Learned estimates of DFT results for materials that may not exist (not first-principles results)

| Formula | Symmetry | Method | Remark | Result |
|---|---|---|---|---|
| 6H-SiC (000$\bar{1}$) with a Zr$_{2}$Rh overlayer | - | ML-r2SCAN | - | interfacial energy per unit area (γ$_{int}$) 0.81 J/m² |
| CaGa$_{2}$SiN$_{4}$ | I$\bar{4}$2m, #121 | ML-r2SCAN, quasi-harmonic to first order | - | α$_{V}$/3 at 300 K (r2SCAN) 4.8 ×10⁻⁶ K⁻¹ |
| Sc$_{4}$TiCrV$_{4}$N$_{10}$ | R$\bar{3}$m, #166 | ML-r2SCAN | - | estimated bandgap energy 0.00 eV |
| GaN (000$\bar{1}$) with an IrGa overlayer | - | ML-r2SCAN with HSE06 band edges | this method failed a lab check | n-type Schottky barrier height 1.21 eV |
| C$_{19}$H$_{12}$N$_{2}$O$_{2}$ | C222$_{1}$, #20 | ML-r2SCAN+rVV10 | without LO-TO splitting | highest optical phonon frequency at Γ 3209 1/cm |
| TiNbSe$_{4}$ in bilayer form | - | ML-r2SCAN+rVV10 | this method failed a lab check | energy per unit area required to separate the layers 0.356 J/m² |
| K$_{4}$CdSbAs | R3m, #160 | ML-r2SCAN | - | bulk modulus B$_{0}$ 13.6 GPa |
| amorphous As21Ge24Si18S35Se2 | - | ML-HSE06 | a learned potential made the glass | estimated energy gap excluding band tails 2.08 eV |